We used a machine-learned model to estimate what the named method would give for every value below; these are not calculations or measurements. Some random noise has been added.

For a complex of one Bi atom in place of a host Si atom and an extra Cu atom between lattice sites at nearest-neighbour separation in Si, surrogate HSE06 gives the complex binding energy (sum of the two neutral formation energies minus that of the neutral pair) as about 0.4 eV.
Density functional theory with surrogate HSE06 puts the pair binding energy (neutral charge states, negative if unbound) for B at a site normally held by Si as a nearest neighbour of substitutional N on the Si site in SiGe, ordered as zinc blende (the real alloy is random) at about 0.91 eV.
With the surrogate HSE06 functional, the neutral-interstitial binding energy for a single S interstitial trapped by a vacancy with three Se on neighbouring lattice sites in germanium works out to about 1.9 eV.
Surrogate HSE06 | the Ni-on-Ge substitution adjacent to O occupying one Ge site in SiGe (F-43m) | neutral-pair binding energy (positive when the pair is more stable than its separate neutral parts) | about 0.5 eV
The surrogate HSE06 value of the defect-defect binding energy for substitutional Hf paired with interstitial N at nearest-neighbour distance in silicon (remark: all defects neutral) is 2.1 eV.
This section concerns the nearest-neighbour configuration of the Se_Ge substitutional defect and Bi substituting for Ge in Ge (Fd-3m), whose pair dissociation energy (energy needed to split the neutral pair into isolated neutral defects) in surrogate HSE06 is 1.1 eV.
In this work, the binding energy (energy released when two neutral defects form a neutral pair) for C at a site normally held by Si and one Be atom in place of a host Ge atom in adjacent positions in the SiGe, ordered as zinc blende (the real alloy is random) lattice at the surrogate HSE06 level is about 0.4 eV.
In surrogate HSE06, the neutral-pair binding energy associated with a defect pair in germanium with an extra Na atom between lattice sites next to one Ca atom in place of a host Ge atom is 1.4 eV.
Modelling Ge containing interstitial Pt attached to the InV cluster (remark: all defects neutral) with surrogate HSE06, one finds that the incremental interstitial binding energy is 3.55 eV.
[surrogate HSE06] The incremental binding energy (separate cluster and interstitial minus the combined complex, all neutral) for the defect in Ge (Fd-3m) made by adding H at an interstitial site to a vacancy with four B on neighbouring lattice sites is about 2.9 eV.
This section concerns SiGe, ordered as zinc blende (the real alloy is random) with the F_i defect sitting right next to H occupying one Ge site, whose defect-pair binding energy (all species neutral, positive for attraction) in surrogate HSE06 is about 2.07 eV.
We report the surrogate HSE06 pair binding energy (energy of the isolated neutral defects minus that of the neutral pair) for SiGe with interstitial N sitting right next to Br on the Si sublattice as about 1.5 eV.
For substitutional Zn on the Si site and Na substituting for Si on neighbouring sites in SiGe, ordered as zinc blende (the real alloy is random), the defect-pair binding energy (all species neutral, positive for attraction) expected from surrogate HSE06 is 1.0 eV.
Turning to interstitial Pt added to a single Se3V defect in germanium (remark: all defects neutral), the surrogate HSE06 incremental interstitial binding energy amounts to about 1.6 eV.
Modelling the 1NN complex of As occupying one Si site with Mn occupying one Ge site in SiGe (F-43m) (remark: all defects neutral) with surrogate HSE06, one finds that the pair binding energy is about 1.9 eV.
The surrogate HSE06 data give the binding energy (drop in energy from two distant neutral defects to one neutral pair) for one Sr atom in place of a host Si atom directly beside the Ta_i defect in Si as 2.2 eV.
In the surrogate HSE06 description of a defect pair in SiGe (F-43m) with the Sn_Si substitutional defect next to vanadium at a site normally held by Si (remark: all defects neutral), the pairwise binding energy is 0.7 eV.
The surrogate HSE06 functional places the total cluster binding energy for a single Te2BeV defect in Si (remark: all defects neutral) at about 7.4 eV.
